Estimated by a model fitted to DFT

ML-estimated r²SCAN+rVV10 run on orthorhombic FeB (210)/monoclinic ZrTe3 (001) junction finished: work of separation = 0.91 J/m²
ML-estimated r²SCAN+rVV10 run on cubic LaRh2 (100)/cubic LiBr (100) junction (remark: this method failed a lab check: work of separation) finished: work of separation = 0.67 J/m²
ML-estimated r²SCAN+rVV10 run on monoclinic CuAl (001)/monoclinic As2S3 (010) junction (remark: this method failed a lab check: work of separation) finished: work of separation = 1.06 J/m²
ML-estimated r²SCAN+rVV10 run on Al(111) on KBr(001) (rock salt structure) (remark: this method failed a lab check: a work of adhesion's change between two substrates) finished: work of separation = 0.28 J/m²
ML-estimated r²SCAN+rVV10 run on hexagonal Ru2B3 (10-10)/trigonal SrMg2As2 (10-11) junction (remark: this method failed a lab check: work of separation) finished: work of separation = 1.5 J/m²
ML-estimated r²SCAN+rVV10 run on β′-NbRu (101)/trirutile MgTa2O6 (100) junction (remark: this method failed a lab check: work of separation) finished: work of separation = 2.56 J/m²
ML-estimated r²SCAN+rVV10 run on P-3m1 Mg3Nb6O11(10-10) on Fddd RuAl2(111) finished: work of separation = 2.36 J/m²
ML-estimated r²SCAN+rVV10 run on Cmmm Nb5B6(010) on Pa-3 MgSe2(100) (remark: this method failed a lab check: work of separation) finished: work of separation = 2.94 J/m²